Formula, Space group, System, Theory, Remark, Result
GaTa4Se8, F-43m, -, ML-r2SCAN+rVV10, -, ΔHf -0.89 eV per atom
SrCu4Zn, F-43m, (100) surface, ML-r²SCAN, -, electron work function 3.22 eV
(201)-oriented dicalcium magnesium disilicate surface, #113, -, ML-r²SCAN, -, valence band maximum below the vacuum level 6.02 eV
melt-quenched amorphous Si-La-Mg-O (cation ratio Si:La:Mg = 61:31:8), -, -, an ML model of a learned potential, -, density ρ 3.73 g/cm3
melt-quenched amorphous P-Hf-B-O (cation ratio P:Hf:B = 43:37:20), -, -, ML-r²SCAN, a learned potential made the glass, static k value 7.46
As₃P₂Pt₅Rh₃Au₂, #81, -, ML-r²SCAN, -, compression modulus 182 GPa
Ti₂Si₃Sn, #9, -, ML-r²SCAN, -, modulus of rigidity 84 GPa
"amorphous nickel-cobalt-tin (61 at.% Ni, 24 at.% Co and 15 at.% Sn)", -, -, ML-r²SCAN, a learned potential made the glass; the modulus is about 15% above a fully relaxed glass's, elastic modulus 111 GPa